Co₃FeGa₃Al₃LaO₁₅ (#2) was studied in ML-DFT (r2SCAN), where its high-frequency dielectric constant ε_∞ (r2SCAN) equals 4.4.
Na5CoO2Te (P4/mmm) was studied in ML-hybrid DFT (HSE06), where its predicted E_gap equals 2.5 eV.
Within ML-DFT (r2SCAN), ScH2 on Si(111) is found to have an interface energy of 0.6 J m⁻².
BeMg₂TeO₆ (#146) (absolute temperature 300 K) was studied in ML-DFT (r2SCAN), where its lattice thermal conductivity κ_l in the absence of isotopic disorder equals 13 W/m-K.
Within ML-hybrid DFT (HSE06), amorphous P11Ge25Sb13Te49Se2 (remark: a learned potential made the glass) is found to have a predicted band gap (tail states excluded) of 1.2 eV.
Ag₂NbTlCl₈ (#2) was studied in ML-r2SCAN+rVV10, where its effective mass of electrons equals 2.7 m_0.
V2H on 4H-SiC(0001) was studied in ML-DFT (r2SCAN), where its interface energy equals 1.4 J m⁻².
amorphous 81.7SiO₂-10.7Al₂O₃-7.7Ta₂O₅ (mol%) was studied in ML-DFT (r2SCAN) (remark: a learned potential made the glass), where its ΔE_form equals -2.9 eV per atom.
Fe replacing Se (Fe_Se) in CaSrTeSe (#160) was studied in ML-r2SCAN+rVV10 with HSE06 band edges (remark: further charges may be stable), where its transition level ε(0/-) measured from the VBM equals 1.5 eV.
Within ML-DFT (r2SCAN), VAgCs₂S₄ (#70) is found to have a high-frequency dielectric constant ε_∞ (r2SCAN) of 4.1.
the interface between largely disordered Be₃Ni and a-Al₂O₃, interfacial oxygen 2 nm⁻² was studied in ML-DFT (r2SCAN) (remark: a learned potential made the glass; this method failed a lab check), where its gate electrode EWF equals 3.9 eV.
C16H11LiN4O3 (P-1) was studied in ML-r2SCAN+rVV10, where its effective mass of electrons equals 7 m_0.